{"compound": "Rb2TlScBr6", "space_group": "R3", "method": "ML-r²SCAN+rVV10", "hole mass [m_e]": 1.57}
{"compound": "BaLiTbAl2Se6", "space_group": "No. 31", "method": "ML-r²SCAN and r²SCAN+rVV10", "static dielectric constant": 11.9}
{"compound": "a-As28Si16Sn56", "method": "ML-r2SCAN meta-GGA", "remark": "a learned potential made the glass", "static dielectric constant": 25.0}
{"compound": "Fm-3m Al(100) on R32 Ni3S2(10-11)", "method": "ML-r²SCAN+rVV10", "remark": "this method failed a lab check", "work of separation [J/m²]": 1.85}
{"compound": "amorphous Fe51Si49 oxynitride with 29% N", "method": "ML-r2SCAN meta-GGA", "remark": "a learned potential made the glass", "static dielectric constant": 9.3}
{"compound": "BaMg2GaAg3Se4S2", "space_group": "No. 14", "method": "ML-HSE06 hybrid DFT", "estimated band gap [eV]": 2.00}
{"compound": "Na(110) on V2C(110) (ζ-Fe2N structure)", "method": "ML-r²SCAN+rVV10", "remark": "this method failed a lab check", "work of separation [J/m²]": 1.34}
{"compound": "H2GeO3(110) surface", "space_group": "No. 36", "system": "from the bulk band edges", "method": "ML-HSE06 hybrid DFT", "ionization potential [eV]": 8.92}
{"compound": "Si0.90625Sn0.09375/Al0.25Ga0.75As0.875P0.125 heterojunction (substrate: GaAs(110))", "method": "ML-HSE06 + spin-orbit coupling", "remark": "this method failed a lab check", "hole barrier from the first layer into the second [eV]": 0.26}
{"compound": "4H-SiC(000-1) contacted by GdSi2", "method": "ML-r2SCAN meta-GGA", "interface energy [J/m²]": 1.50}
{"compound": "V2Ni5Ru", "space_group": "No. 55", "method": "ML-r2SCAN meta-GGA", "plasma frequency [eV]": 2.64}
{"compound": "CoAl on diamond(001)", "method": "ML-r²SCAN with HSE06 band edges", "remark": "this method failed a lab check", "electron barrier [eV]": 4.28}
{"compound": "In16CP15", "space_group": "No. 217", "method": "ML-r²SCAN+rVV10", "estimated band gap [eV]": 0.00}
{"compound": "SrBi2O6", "space_group": "No. 193", "system": "interstitial Bi (Bi_i) diffusion, ion charge: 2, path: the easiest", "method": "ML-HSE06 on a learned potential's paths", "migration barrier [eV]": 1.22}
{"compound": "Mg3Al4Mo6O24", "space_group": "No. 2", "method": "ML-r²SCAN+U", "mean electron effective mass [electron masses]": 9.0}
{"compound": "La3VO5(OH)3", "space_group": "No. 11", "method": "ML-HSE06 hybrid DFT", "estimated band gap [eV]": 3.48}
{"compound": "Ti7Al6HN4", "space_group": "P-3m1", "method": "ML-r2SCAN meta-GGA", "bulk modulus [GPa]": 153}
{"compound": "CeYCo4Ge4", "space_group": "P4/mmm", "method": "ML-r2SCAN meta-GGA", "plasma frequency [eV]": 3.10}
{"compound": "LiNbN2", "space_group": "R-3m", "system": "neutral N vacancy, N-rich", "method": "ML-DFT (PBEsol)", "formation energy [eV]": 2.21}
{"compound": "ThO2(111)–Pb(111) interface", "method": "ML-r²SCAN+rVV10 with HSE06 band edges", "electron barrier [eV]": 2.51}
{"compound": "In0.5625Al0.0625Ga0.375As/Al0.875Ga0.125As heterojunction (substrate: InP(001))", "method": "ML-HSE06 + spin-orbit coupling", "remark": "this method failed a lab check", "electron barrier from the first layer into the second [eV]": 0.63}
{"compound": "Ba6Se2S3O", "space_group": "No. 147", "method": "ML-r2SCAN meta-GGA", "static dielectric constant": 15.1}
{"compound": "Si3NbO8", "space_group": "P2/m", "system": "(10-2) surface", "method": "ML-r²SCAN+rVV10", "surface energy [J/m²]": 0.78}
{"compound": "YScO3/Y0.5Bi0.5Al0.25Sc0.75O3 heterojunction (substrate: PrScO3(001))", "method": "an ML model of a dielectric-dependent hybrid + spin-orbit coupling", "remark": "this method failed a lab check", "electron barrier from the first layer into the second [eV]": -1.56}